ML estimates for materials that may not exist.

[ML-r²SCAN] CuSr₄(010) (Cmce): electron work function = 2.61 eV
[ML-r²SCAN] InZr₂Ge₂(112) (C2/m): electron work function = 4.25 eV
[ML-GGA-PBEsol] corundum-type thallium(III) oxide(101̄4): electron work function = 6.17 eV
[ML-LDA] Ru₂ScSi₂(001) (Pbcm): electron work function = 4.26 eV
[ML-r²SCAN] AlSn₅Sb₂(001) (I4/mcm): electron work function = 4.32 eV
[ML-r²SCAN+rVV10] TaCoTe₄(100) (Pmn2₁): electron work function = 4.80 eV
[ML-r²SCAN] ZnSi₄Pd₇Pt₄(101̄0) (P6₃mc): electron work function = 4.84 eV
[ML-GGA-PBEsol] RuMgO₄(100) (Pnc2): electron work function = 6.42 eV
[ML-r²SCAN] RhIn₂Ca(011) (Pnma): electron work function = 3.12 eV
[ML-r²SCAN] ordered Ti₀.₅Hf₀.₅Si(210) (P2₁/m): electron work function = 4.29 eV
[ML-r²SCAN] Mo₂Ag₉Ca(210) (I4₁/amd): electron work function = 4.04 eV
[ML-r²SCAN] GaHf₂(101̄) (C2/m): electron work function = 3.93 eV
[ML-r²SCAN] Zr4AlCu (I422), (332) surface: electron work function = 3.87 eV
[ML-r²SCAN] Y₄Si₇(010) (C2/m): electron work function = 3.85 eV
[ML-r²SCAN] ScPd3 (R-3m), (01-15) surface: electron work function = 4.29 eV
[ML-r²SCAN] ZnCo₂Ti₂(011) (Immm): electron work function = 4.03 eV